Estimates from a network trained on simulations for materials that may not exist.

Q: What does ML-r²SCAN and r²SCAN+rVV10 give for TlCdBr3 in Pnma?
A: The static dielectric constant is 14.3.

Q: What does ML-DFT (r2SCAN) give for Be2Ba2O2TeS in P3m1?
A: The static dielectric constant is 11.0.

Q: What does ML-r²SCAN and r²SCAN+rVV10 give for PtSeS in P3m1?
A: The static dielectric constant is 20.5.

Task: estimate the ML-r²SCANh result for SrLiO2 in P63/mmc.
Answer: static dielectric constant 10.8

Task: estimate the ML-r²SCAN and r²SCAN+rVV10 result for rubidium tetrachloropalladate in P4/mmm.
Answer: static dielectric constant 4.37

Q: What does ML-r²SCAN and r²SCAN+rVV10 give for Cd4BeTe5 in I-4?
A: The static dielectric constant is 10.4.

Q: What does ML-r²SCAN and HSE06 give for Ba4SbPI2 in R-3m?
A: The static dielectric constant is 13.7.

Task: estimate the ML-r²SCAN0 result for HfBiF7 in P21.
Answer: static dielectric constant 10.9

Q: What does ML-r²SCANh give for ZnSbP in Pna21?
A: The static dielectric constant is 12.4.

Task: estimate the ML-r²SCANh result for InCu2LaO5 in Pna21.
Answer: static dielectric constant 14.6

Q: What does ML-DFT (r2SCAN) give for Mg7Na3K7As8 in P-42m?
A: The static dielectric constant is 11.8.

Q: What does ML-DFT (r2SCAN) give for Li2CdGeSeS3 in Cm?
A: The static dielectric constant is 7.9.

Q: What does ML-HSE06+D3 give for Ga5Al10Ho3Si2O31 in Ia-3d?
A: The static dielectric constant is 11.3.

Q: What does ML-DFT (r2SCAN) give for MgZnSeS in R3m?
A: The static dielectric constant is 7.8.

Task: estimate the ML-r²SCAN+rVV10 and HSE06 result for UBiRbSe3 in Cmcm.
Answer: static dielectric constant 16.5

Task: estimate the ML-r²SCAN+U and HSE06 result for U3TeP4Br4O16 in I-4.
Answer: static dielectric constant 12.6